Estimated by a model fitted to DFT

With ML-HSE06, we obtain for B on C's site next to Ge on Si's site in 3C-SiC (F-43m) a binding energy (($\mathrm{B_{C}}$–$\mathrm{Ge_{Si}}$) (q = -1) from $\mathrm{B_{C}}$ (q = -1) + $\mathrm{Ge_{Si}}$ (q = 0), positive if bound) of 0.1 eV.
Calculations on a pair made of aluminum-site magnesium and aluminum-site silver in wurtzite aluminium nitride (P6$_3$mc, hexagonal) with surrogate HSE06 yield a binding energy (neutral defects, positive if bound) of 0.43 eV.
Calculations on Se on O's site next to Sn on Al's site in alpha-Al2O3 (R-3c) with ML-estimated HSE06 yield a binding energy (($\mathrm{Se_{O}}$–$\mathrm{Sn_{Al}}$) (q = +1) from $\mathrm{Se_{O}}$ (q = 0) + $\mathrm{Sn_{Al}}$ (q = +1), positive if bound) of 0.35 eV.
With surrogate HSE06, we obtain for P on O's site next to S on O's site in MgO (Fm-3m) a binding energy (n-type limit, E$_F$ = E$_c$, positive if bound) of 0.22 eV.